Neural-network predictions for known or invented materials (not simulated directly):

Calculations on CaHfSr3 (No. 65) with ML-r2SCAN yield a plasma frequency of 1.83 eV.
With ML-r2SCAN, we obtain for the (10-3) surface of GdVC2 (No. 11) a WF of 3.38 eV.
With ML-r2SCAN, we obtain for Sc7TaMo12O48 (No. 1) a plasma frequency of 0.46 eV.
Calculations on Cu13BW3C (Cmmm) with ML-r²SCAN+rVV10 yield an E_f of 0.09 eV atom⁻¹.
With ML-r²SCAN+rVV10, we obtain for glassy Ta20.4Si7.4P1.8O70.4 (remark: a learned potential made the glass) a mass density ρ_m of 5.86 g cm⁻³.
With ML-r²SCAN+rVV10 with HSE06 band edges, we obtain for C2/c SrSiO3(10-1) on P63/mmc InSe(0001) a VBM of SrSiO3 relative to InSe of -2.56 eV.
With ML-r²SCAN+rVV10, we obtain for glassy AlTeSe (atomic ratio Al:Te:Se = 29:8:63) (remark: a learned potential made the glass) a mass density ρ_m of 4.14 g cm⁻³.
Calculations on molybdenum on the phosphorus site in HgP2 (No. 96) (in the growth limit that most favours this defect) with ML-r²SCAN with HSE06 band edges (remark: further charges may be stable) yield a formation energy ΔE_f with the Fermi level at the center of the bandgap of 3.86 eV.
With ML-r²SCAN+U, we obtain for BaAs2Ca2O8 (No. 142) a valence-band hole effective mass of 9.8 m_e.
With ML-r2SCAN, we obtain for the Al_Fe + Fe_Al antisite pair in Fe2AlC2 (No. 65) (charge: 0) an antisite pair formation energy (nearby sites) of 1.71 eV.
Calculations on NbNOF6 (No. 199) (T = 300 K) with ML-r²SCAN+U yield a κ_lat without phonon-isotope scattering of 0.92 W/m·K.
Calculations on the (11-23) surface of Ba3Al2O6 (R-3c) with ML-RPBE yield an E_ads of OH (RPBE) of -0.15 eV.